Machine-learning estimates, not calculations

cuprite Cu2O, Sb replacing a Cu atom paired with a vacant O site by ML-predicted HSE06 (remark: shallow levels aren't counted) -> +2/+1 charge-state transition energy above the VBM 0.89 eV
2H-MoS2 (space group P63/mmc), Ga-on-Mo substitution next to substitutional Sb on the Mo site by ML-predicted HSE06 (remark: shallow levels aren't counted) -> 0/-1 level relative to the VBM 0.1 eV
cubic Sc2O3 (space group Ia-3), Be_Sc-In_Sc pair by ML-HSE06 (remark: shallow levels aren't counted) -> ε(0/-1) referenced to the valence band edge 1.09 eV
InGaZnO4 (space group P2/m), Ta on In's site next to interstitial Fe, an ordered alloy by surrogate HSE06 (remark: shallow levels aren't counted) -> +5/+4 thermodynamic level (from VBM) 0.35 eV
monoclinic ZrO2, Be_Zr substitutional defect immediately neighbouring the C_i defect by ML-HSE06 (remark: shallow levels aren't counted) -> thermodynamic charge transition level (-2/-4) from the valence band 4.42 eV
silicon, nearest-neighbour pair of S occupying one Si site and the Li interstitial by ML-HSE06 (remark: shallow levels aren't counted) -> energy of the +1/0 transition above the valence band top 1.05 eV
B4 ZnO, nearest-neighbor pair of an extra, interstitial Cr atom and B substituting for Zn by estimated HSE06 (remark: shallow levels aren't counted) -> transition level above valence band (+2/+1) 1.74 eV
α-Al2O3, single Mg atom replacing Al next to one S atom in place of a host O atom by ML-predicted HSE06 (remark: shallow levels aren't counted) -> +1/0 thermodynamic level (from VBM) 2.05 eV